Machine-learned estimates follow: all values approximate what the named method would give, and none is a calculation or measurement. Some random noise has been added.

In the case of the a-Zr0.9Al0.1O1.95/Si(100) interface with a single hafnium interstitial (remark: an idealized interface; a learned potential made the glass), the dopant segregation energy from estimated DFT-r2SCAN is -2.8 eV.
What does estimated DFT-r2SCAN give for the best-site segregation energy (interface minus semiconductor interior) of the Cr_i defect located at the SiGe(110)/K boundary (remark: an idealized interface)? -1.8 eV.
Modelling the N_Si substitutional defect at the interface of Fe3Si (D03) on Si(111) (remark: an idealized interface) with estimated DFT-r2SCAN, one finds that the segregation energy (minimum dopant energy over interface sites minus its energy within the semiconductor) is -1.5 eV.
The estimated DFT-r2SCAN functional places the interface segregation energy (referenced to the dopant inside the semiconductor, negative if the best interface site attracts it) for a-Sc0.9Al0.1O1.5 on Si(100) with substitutional selenium at the interface (remark: an idealized interface; a learned potential made the glass) at -1.2 eV.
The estimated DFT-r2SCAN result for the interfacial segregation energy (energy at the preferred interface site, taking the semiconductor interior as zero) of an interface between Ru (hcp) and SiGe(100) containing a single zirconium interstitial (remark: an idealized interface) is -3.48 eV.
Note on substitutional arsenic on the Si site at an interface site in the PdGa/Si(110) stack (remark: an idealized interface): segregation energy per dopant atom with estimated DFT-r2SCAN is about -1.2 eV.
With exchange and correlation described by estimated DFT-r2SCAN, the segregation energy (energy change on moving the dopant from inside the semiconductor to its most stable interface site) for nitrogen on a host lattice site at the interface between Ti and Ge(100) (remark: an idealized interface) is -4.5 eV.
Method: estimated DFT-r2SCAN; property: interfacial segregation energy (energy at the preferred interface site, taking the semiconductor interior as zero); structure: aluminum substituting for Si at the buried interface of ZrRh3-covered Si(100) (remark: an idealized interface); value: -2.1 eV.
[estimated DFT-r2SCAN] The bulk-to-interface transfer energy (dopant energy at the best interface site minus that in the semiconductor) for the C_Si substitutional defect at the boundary between Si(100) and a film of TaNi3 (remark: an idealized interface) is -0.2 eV.
